Q: What does ML-r2SCAN+rVV10 give for Br5FrRb2Sr [Immm]?
A: The effective mass of electrons is 0.40 m₀.

Q: What does ML-r2SCAN give for Hf7S12Se4Zr [P-3m1]?
A: The ε_elec from r2SCAN is 8.1.

Q: What does ML-r2SCAN+U give for CuLiO2 [C2/c]?
A: The compression modulus is 94 GPa.

Task: estimate the ML-r2SCAN+U result for As2BaCrO7 [P2_1/c].
Answer: effective mass of electrons 0.57 m₀

Task: estimate the ML-r2SCAN result for Au4Hf6LaNiTc4 [P4/mmm].
Answer: formation energy from the elements -0.60 eV per atom

Task: estimate the ML-r2SCAN result for a (011)-oriented surface of K12O16S3W [P-1].
Answer: surface energy per unit area 0.25 J m-2

Task: estimate the ML-r2SCAN+rVV10 result for As2Ba2GaLi5O2 [P6_3mc].
Answer: effective mass of electrons 0.44 m₀

Q: What does ML-r2SCAN give for Pt10Sc9 [P4/m]?
A: The modulus of rigidity (G) is 41.1 GPa.

Task: estimate the ML-r2SCAN+rVV10 with HSE06 band edges result for an orthorhombic NiSi(001)/α-Zn2SiO4(11-20) stack (remark: this method failed a lab check).
Answer: n-type Schottky barrier height 1.38 eV

Q: What does ML-r2SCAN+rVV10 give for phosphorus pentasulfide [Cc]?
A: The hole effective mass is 3.02 m₀.

Task: estimate the ML-r2SCAN result for a film of crystalline Hf3Tl on HfO2 (remark: a learned potential made the glass; this method failed a lab check).
Answer: effective work function of the metal on the dielectric 3.56 eV

Task: estimate the ML-GW (G₀W₀@r2SCAN) result for CaAlGeN3 [P21].
Answer: estimated energy band gap 5.05 eV

Task: estimate the ML-r2SCAN with HSE06 band edges result for V2AlC on 6H-SiC(0001) (remark: this method failed a lab check).
Answer: n-type Schottky barrier height 0.26 eV

Q: What does ML-r2SCAN+U give for a neutral Pt vacancy in Mg3Ni3O8Pt [R-3m] (Pt-rich limit)?
A: The formation energy E_f is 5.96 eV.

Q: What does ML-r2SCAN+rVV10 give for amorphous TaSnSe (atomic ratio Ta:Sn:Se = 61:22:17) (remark: a learned potential made the glass)?
A: The gravimetric density is 12.30 g/cm³.

Q: What does ML-r2SCAN and r2SCAN+rVV10 give for CuC3H6S3I [P-1]?
A: The optical permittivity ε_opt is 4.11.